Properties predicted by machine learning

- GdNi₂Sn₂ (space group P4/nmm, No. 129), (103) slab: ML-DFT-r2SCAN surface energy σ 1.18 J m⁻²
- Zr₃Ga₂N (space group R3m, No. 160), (101̄1) slab: ML-DFT-r2SCAN surface energy σ 1.65 J m⁻²